Compound, Space group, Functional, E_form [eV per atom]
Sc8P3NSe4, R-3m, ML-r²SCAN, -1.82